Surrogate-model predictions

Calculations on Re substituting for Cu paired with H in an interstitial position (Re_Cu–H_i) in cuprite (copper(I) oxide) with ML-estimated HSE06 hybrid DFT (remark: shallow levels aren't counted) yield a (0/1+) donor level above the valence band of 1.51 eV.

Calculations on Lu on Si's site next to Sr on Si's site in α-quartz SiO2 in P3221 with surrogate HSE06 hybrid DFT (remark: shallow levels aren't counted) yield a (3-/2-) triple acceptor level above the valence band of 4.65 eV.